These calculated values have been blurred a little, so none is exact

The Si–Y complex (Si_Hf–Y_Hf) in baddeleyite-type hafnium dioxide was studied in approximate hybrid DFT (HSE06) (remark: the host may rearrange around Si_Hf–Y_Hf(+1)), where its pairing energy (energy cost of separating the pair) for (Si_Hf–Y_Hf) (q = +1) formed from Si_Hf (q = +1) + Y_Hf (q = 0) equals 0.62 eV.

Within approximate hybrid DFT (HSE06), F on O's site next to Mg on Al's site in α-Al2O3 in R-3c is found to have a pairing energy (energy cost of separating the pair) for neutral pair from neutral constituents of 8.31 eV.

Within approximate hybrid DFT (HSE06), the Sr–H complex (Sr_Zr–H_i) in m-zirconium oxide (remark: the host may rearrange around Sr_Zr(0)) is found to have a pairing energy (energy cost of separating the pair) for neutral pair from neutral constituents of 3.91 eV.

Ca on Ga's site next to S on N's site in wurtzite GaN in P63mc was studied in approximate hybrid DFT (HSE06), where its pairing energy (energy cost of separating the pair) for (Ca_Ga–S_N) (q = 0) formed from Ca_Ga (q = -1) + S_N (q = +1) equals 0.29 eV.

The H–H complex (H_i–H_i) in zinc-blende Si0.5Ge0.5 in F-43m (ordered alloy) was studied in approximate hybrid DFT (HSE06), where its pairing energy (energy cost of separating the pair) for neutral pair from neutral constituents equals 2.71 eV.

The C–O complex (C_i–O_i) in diamond cubic elemental silicon in Fd-3m was studied in approximate hybrid DFT (HSE06), where its pairing energy (energy cost of separating the pair) for EF at the CBM equals 1.51 eV.

The Cl–vacancy complex (Cl_C–Va_Si) in 4H-carborundum in P63mc was studied in approximate hybrid DFT (HSE06) (remark: v_Si(-4) may not be converged; v_Si can rearrange into a lower defect), where its pairing energy (energy cost of separating the pair) for EF at the CBM equals 5.34 eV.

In on Zn's site next to interstitial H in zinc-blende ZnSe in F-43m was studied in approximate hybrid DFT (HSE06), where its pairing energy (energy cost of separating the pair) for (In_Zn–H_i) (q = 0) formed from In_Zn (q = +1) + H_i (q = -1) equals 0.83 eV.

Within approximate hybrid DFT (HSE06), a vacancy of O next to interstitial H in wurtzite ZnO in P63mc (remark: the atom fills the vacancy) is found to have a pairing energy (energy cost of separating the pair) for (Va_O–H_i) (q = +1) formed from Va_O (q = 0) + H_i (q = +1) of 0.86 eV.

Within approximate hybrid DFT (HSE06), the vacancy–H complex (Va_O–H_i) in low quartz (silicon dioxide) is found to have a pairing energy (energy cost of separating the pair) for neutral pair from neutral constituents of 1.53 eV.

Within approximate hybrid DFT (HSE06), the Be–vacancy complex (Be_Al–Va_Al) in wurtzite aluminium nitride (remark: Be_Al–v_Al can rearrange into a lower defect; v_Al can rearrange into a lower defect) is found to have a pairing energy (energy cost of separating the pair) for (Be_Al–Va_Al) (q = -3) formed from Be_Al (q = -1) + Va_Al (q = -2) of -0.35 eV.

The N–Ti complex (N_S–Ti_Mo) in 2H-molybdenum(IV) sulfide was studied in approximate hybrid DFT (HSE06), where its pairing energy (energy cost of separating the pair) for (N_S–Ti_Mo) (q = -2) formed from N_S (q = -1) + Ti_Mo (q = -1) equals -0.26 eV.